Estimates for ideal, clean interfaces

P-31c Ti3O(10-10) on Pm-3m YMg(110); ML-estimated r2SCAN+rVV10; ideal work of separation: 2.51 J m⁻²
P63/mmc Er(0001) with a P63/mmc Ti3SiC2(0001) overlayer; ML-estimated r2SCAN+rVV10; ideal work of separation: 3.95 J m⁻²